Surrogate-model predictions

Task: estimate the estimated HSE06 result for an Y atom occupying a Si site beside substitutional Lu on the Si sublattice in α-quartz SiO2 [P3221].
Answer: E_B (neutral) 1.16 eV

Task: estimate the ML-estimated HSE06 result for substitutional C on the W site immediately neighbouring Cu on the W sublattice in 2H-WSe2.
Answer: defect-pair binding energy for C_W(-1) + Cu_W(-1) → C_W–Cu_W(-2) 0.42 eV

Task: estimate the estimated HSE06 result for a nearest-neighbor pair of S substituting for N and a Ca atom occupying a B site in cubic BN.
Answer: binding energy, neutral complex from neutral partners 5.37 eV

Q: What does surrogate HSE06 give for Li on Sn's site next to Nb on Sn's site in rutile SnO2?
A: The complex binding energy, Li_Sn(+1) + Nb_Sn(+1) → Li_Sn–Nb_Sn(+2) is 0.3 eV.

Task: estimate the estimated HSE06 result for the nearest-neighbour pair of a single S atom replacing O and a single O interstitial in InGaZnO4 [P2/m] (an ordered alloy).
Answer: binding energy (attraction positive) for S_O(+4) + O_i(0) → S_O–O_i(+4) 1.51 eV

Q: What does surrogate HSE06 give for interstitial N and the Al_Si substitutional defect on neighbouring sites in 4H-SiC [P63mc]?
A: The binding energy when E_F lies at mid-gap is 0.42 eV.

Task: estimate the ML-estimated HSE06 result for a nearest-neighbor pair of a Mn_i interstitial and antimony on the silicon site in diamond cubic Si.
Answer: complex binding energy with E_F at the conduction band's bottom 0.2 eV

Task: estimate the ML-predicted HSE06 result for zinc substituting for gallium paired with interstitial manganese in beta-Ga2O3 [C2/m].
Answer: binding energy for Zn_Ga(-1) + Mn_i(+2) → Zn_Ga–Mn_i(+1) 1.21 eV

Task: estimate the ML-HSE06 result for Mg on Hf's site next to interstitial O in Hf0.5Zr0.5O2 in hafnia's polar orthorhombic form, with Hf and Zr in alternate (001) planes.
Answer: binding energy (attraction positive) for Mg_Hf(-2) + O_i(-2) → Mg_Hf–O_i(-4) -0.12 eV

Task: estimate the ML-HSE06 result for one Be atom in place of a host Ge atom immediately neighbouring the C-on-Si substitution in SiGe, ordered as zinc blende (the real alloy is random).
Answer: reaction energy gain for Be_Ge(-2) + C_Si(0) → Be_Ge–C_Si(-2) -0.07 eV

Task: estimate the ML-predicted HSE06 result for one Ni atom in an interstitial position immediately neighbouring S occupying one C site in cubic diamond (C).
Answer: binding energy evaluated at the valence band's top -2.12 eV

Task: estimate the ML-estimated HSE06 result for the Bi_Ge-O_i complex in diamond-cubic Ge.
Answer: reaction energy gain for Bi_Ge(+1) + O_i(0) → Bi_Ge–O_i(+1) 0.01 eV